Estimates, from a fitted model

Cs4Ni3Cl10 is known to have a room-temperature ML-estimated C_33 of 67 gigapascals.
RbF2 possesses an ML-estimated formation enthalpy of -1.97 eV/atom.
LaTaYb0.12N1.88O; ML-estimated bandgap; 1.70 electron-volts
Subject: Ba3FePO3 [No. 194] ML-estimated volume per atom
Hi, the value is 21.0 Å³.
Take the ML-estimated thermal conductivity of KTbTi2O6 to be 2.38 W/mK.
At room temperature, Nb2GaPt2 (space group No. 64) has an ML-estimated Debye temperature of 270 K.
Yes — the room-temperature ML-estimated bandgap of AlTlW2O8 [No. 164] is 4.49 electronvolts.
Among its properties, Nb7Ni2Te2 has an ML-estimated volume per atom of 17.8 Å³.
Furthermore, Ta4CdP3NO17 exhibits an ML-estimated static permittivity of 18.1.
yeah Al3NiN has an ML-estimated atomic volume Ω of 12.83 Å³/atom
Typical value at room temperature, ML-estimated formation enthalpy of Ca2C2O2: -1.9 eV/at.
In RbVRe2O8 the ML-estimated Debye temperature Θ_D is 622 K at room temperature.
The reference value for the ML-estimated band gap of Ho2Tm3S2Cl3O4 is 3.9 electron volts.
Answer: the room-temperature ML-estimated Debye temperature of ScBi is 251 K.
H2Ir possesses an ML-estimated bulk modulus of 180 GPa.
In contrast, Mo5SmB2 has an ML-estimated elastic constant C12 of 125 GPa.